Machine-learning estimates, not calculations

m-HfO₂, Y–Li complex (YHf–LiHf); surrogate HSE06; binding energy (positive if they attract) (Li_Hf(+1) + Y_Hf(-1) → Li_Hf–Y_Hf(0)): 0.95 eV
4H-SiC (space group P63mc), Pt on Si's site next to a vacancy of C; ML-estimated HSE06; binding energy (positive if they attract) (Pt_Si(0) + v_C(+2) → Pt_Si–v_C(+2)): 1.95 eV
bixbyite In2O3 (space group Ia-3), Mo on In's site next to S on O's site; ML-predicted HSE06; binding energy (positive if they attract) (Fermi level at mid-gap): -0.42 eV
wurtzite GaN (space group P63mc), P on Ga's site next to interstitial F; ML-HSE06; binding energy (positive if they attract) (between neutral defects): 3.27 eV
zincblende GaAs, F–Cl complex (FAs–ClAs); ML-HSE06; binding energy (positive if they attract) (Cl_As(+2) + F_As(+2) → Cl_As–F_As(+4)): -0.62 eV
Si₂N₂O (space group Cmc2₁, No. 36), N–Ba complex (NO–BaSi); ML-estimated HSE06; binding energy (positive if they attract) (between neutral defects): 1.64 eV
cubic BAs (space group F-43m), Al on B's site next to Ta on B's site; surrogate HSE06; binding energy (positive if they attract) (Al_B(0) + Ta_B(+2) → Al_B–Ta_B(+2)): 0.03 eV
diamond cubic Si, La–Ag complex (LaSi–AgSi); ML-HSE06; binding energy (positive if they attract) (Ag_Si(0) + La_Si(+1) → Ag_Si–La_Si(+1)): 2 eV
zinc-blende SiGe (space group F-43m), Li on Si's site next to interstitial H, an ordered alloy; ML-HSE06; binding energy (positive if they attract) (Fermi level at the conduction band's bottom): 0.42 eV
2H-WS₂, Zn–Y complex (ZnW–YW); ML-estimated HSE06; binding energy (positive if they attract) (Y_W(-1) + Zn_W(-1) → Y_W–Zn_W(-2)): 0.37 eV
alpha-quartz GeO₂, Sc–Ga complex (ScGe–GaGe); ML-predicted HSE06; binding energy (positive if they attract) (Fermi level at mid-gap): -0.54 eV
α-quartz SiO₂, Li–Ge complex (Liᵢ–Ge(Si)); estimated HSE06; binding energy (positive if they attract) (between neutral defects): 1.8 eV
InGaZnO₄ (space group P2/m, No. 10), Mn–Al complex (Mnᵢ–Al(In)), an ordered alloy; ML-estimated HSE06; binding energy (positive if they attract) (Al_In(0) + Mn_i(+1) → Al_In–Mn_i(+1)): 0.43 eV
BN (space group F-43m), F on N's site next to Ta on B's site; estimated HSE06; binding energy (positive if they attract) (F_N(+2) + Ta_B(+2) → F_N–Ta_B(+4)): -2.09 eV
zincblende InP (space group F4̄3m, No. 216), complex of vanadium at an interstitial site and substitutional Mg on the In site; ML-predicted HSE06; binding energy (positive if they attract) (between neutral defects): 1.86 eV
ceria (CeO₂), Sr–Sn complex (SrCe–SnCe); ML-estimated HSE06; binding energy (positive if they attract) (Sn_Ce(0) + Sr_Ce(-2) → Sn_Ce–Sr_Ce(-2)): 0.29 eV